Machine-learning estimates, not calculations

Au(100) (Fm-3m) grown on Li₃NbO₄(110) (I-43m) | ML-estimated r2SCAN+rVV10 (remark: this method failed a lab check: work of separation) | ideal work of separation: 0.61 J/m2